All values below are estimates from a machine-learned model of what the named method would give, not calculations or measurements. Some random noise has been added.

Modelling a vacancy decorated with one Te and three Sn on adjacent substitutional sites in germanium with estimated HSE06, one finds that the total neutral-cluster binding energy is about 3.52 eV.
In estimated HSE06, the incremental binding energy (separate cluster and interstitial minus the combined complex, all neutral) associated with the defect in germanium made by adding one Mo atom in an interstitial position to a vacant site bordered by one Be in substitutional positions is 3.4 eV.
Density functional theory with estimated HSE06 puts the complex binding energy (sum of the two neutral formation energies minus that of the neutral pair) for the Cr-on-Ge substitution paired with B on the Ge sublattice at nearest-neighbour distance in SiGe at 0.3 eV.
Checked the estimated HSE06 overall cluster binding energy (all species neutral, positive when more stable than the fully separated parts) for the SnZnV complex in silicon and got 2.98 eV.
The table lists the estimated HSE06 stepwise interstitial binding energy for the complex formed when a single Co interstitial joins the BiV complex in germanium (remark: all defects neutral) as 2.96 eV.
If estimated HSE06 is used for the defect in silicon made by adding an interstitial Cr atom to a vacancy decorated with three Sb on adjacent substitutional sites (remark: all defects neutral), the resulting interstitial trapping energy is about 2.0 eV.
What does estimated HSE06 give for the full dissociation energy (cost of separating the cluster into a vacancy and individual dopants, all neutral) of a vacancy decorated with two Zn and two As on adjacent substitutional sites in Ge (Fd-3m)? 5.0 eV.
The estimated HSE06 value of the pairwise binding energy for interstitial Hf and a single O atom replacing Ge in adjacent positions in the Ge lattice (remark: all defects neutral) is 3.1 eV.
Question: For the Fe interstitial added to a vacant site bordered by three Sb in substitutional positions in silicon (remark: all defects neutral), what is the interstitial-to-cluster binding energy in estimated HSE06? Answer: 2.08 eV.
The pairing energy (isolated neutral defects minus neutral pair, positive if bound) obtained with estimated HSE06 for a pair of adjacent defects in germanium comprising the Sb_Ge substitutional defect and a single Li interstitial is 0.2 eV.
The estimated HSE06 number for the binding energy (separated minus paired, all defects neutral) of S substituting for Si directly beside an extra Mn atom between lattice sites in Si (Fd-3m) is 1.2 eV.
In estimated HSE06, the trapping energy (energy released when the neutral cluster binds one more neutral interstitial) associated with one Li atom in an interstitial position bound to a vacancy whose nearest neighbours include four Sn in Ge is 0.9 eV.
